Output of a DFT surrogate for materials that may not exist (not simulated directly)

Pd13Te3(100) contact to RuTe2(100)
functional: ML-r2SCAN+rVV10 with HSE06 band edges
remark: this method failed a lab check
electron barrier: -0.3 eV

YSi(111) contact to t-ZrO2(100)
functional: ML-r2SCAN+rVV10 with HSE06 band edges
remark: this method failed a lab check
electron barrier: 1.2 eV

TbTe(100) contact to Sb2S3(100)
functional: ML-r2SCAN+rVV10 with HSE06 band edges
remark: this method failed a lab check; 4f levels left out
electron barrier: 0.2 eV

ScPt3(100) contact to CsN3(110)
functional: ML-r2SCAN+rVV10 with HSE06 band edges
remark: this method failed a lab check
electron barrier: 3.7 eV

P4/mmm NbRu(101) on P21/c Pb2O3(100)
functional: ML-r2SCAN+rVV10 with HSE06 band edges
remark: this method failed a lab check
electron barrier: 0.4 eV

Cu(110) contact to BiFeO3(11-20)
functional: ML-r2SCAN+rVV10 with HSE06 band edges
remark: this method failed a lab check
electron barrier: 1.2 eV

ErMg(110) contact to Mg2GeO4(110), fit 2
functional: ML-r2SCAN+rVV10 with HSE06 band edges
remark: this method failed a lab check; 4f levels left out
electron barrier: 0.9 eV

LaCd(110) contact to Zn3P2(100), fit 2
functional: ML-r2SCAN+rVV10 with HSE06 band edges
remark: this method failed a lab check
electron barrier: 0.7 eV

CoPt(001) contact to CuBr(110)
functional: ML-r2SCAN+rVV10 with HSE06 band edges
remark: this method failed a lab check
electron barrier: 1.1 eV

Pmmn CuTe(001) on Pm-3m SrTiO3(100)
functional: ML-r2SCAN+rVV10 with HSE06 band edges
remark: this method failed a lab check
electron barrier: 1.5 eV

α-W(100) contact to CaBr2(110)
functional: ML-r2SCAN+rVV10 with HSE06 band edges
remark: this method failed a lab check
electron barrier: 2.0 eV

Bi4Se3(0001) contact to InF3(01-12)
functional: ML-r2SCAN+rVV10 with HSE06 band edges
remark: this method failed a lab check
electron barrier: 0.6 eV

Li(110) contact to BaCu2S2(001)
functional: ML-r2SCAN+rVV10 with HSE06 band edges
remark: this method failed a lab check
electron barrier: 0.8 eV

ScGe(111) contact to Sr2GeSe4(100)
functional: ML-r2SCAN+rVV10 with HSE06 band edges
remark: this method failed a lab check
electron barrier: 0.6 eV

P-3m1 ZrTe2(0001) on F-43m CdTe(110)
functional: ML-r2SCAN+rVV10 with HSE06 band edges
remark: this method failed a lab check
electron barrier: 0.8 eV

Mo(110) contact to Y2O3(110)
functional: ML-r2SCAN+rVV10 with HSE06 band edges
remark: this method failed a lab check
electron barrier: 1.5 eV

Pnnm NiSb2(010) on P4/nmm WO3(001)
functional: ML-r2SCAN+rVV10 with HSE06 band edges
remark: this method failed a lab check
electron barrier: -0.5 eV

PrH2(111) contact to Ag3AsS4(010)
functional: ML-r2SCAN+rVV10 with HSE06 band edges
remark: this method failed a lab check; 4f levels left out
electron barrier: 0.4 eV

WSi2(101) contact to Bi2GeTe4(0001)
functional: ML-r2SCAN+rVV10 with HSE06 band edges
remark: this method failed a lab check
electron barrier: -0.4 eV

P-31m Ta2N(10-10) on R-3m RbLuSe2(10-14)
functional: ML-r2SCAN+rVV10 with HSE06 band edges
remark: this method failed a lab check
electron barrier: 0.6 eV

Zr(0001) contact to SrZn2As2(0001)
functional: ML-r2SCAN+rVV10 with HSE06 band edges
remark: this method failed a lab check
electron barrier: 0.4 eV

P-3m1 Ti2O(0001) on Fd-3m C(111)
functional: ML-r2SCAN+rVV10 with HSE06 band edges
remark: this method failed a lab check
electron barrier: 4.3 eV

CoGa(110) contact to CaH2(001)
functional: ML-r2SCAN+rVV10 with HSE06 band edges
remark: this method failed a lab check
electron barrier: 1.4 eV

Ni3Sn4(20-1) contact to cubic C(110)
functional: ML-r2SCAN+rVV10 with HSE06 band edges
remark: this method failed a lab check
electron barrier: 4.2 eV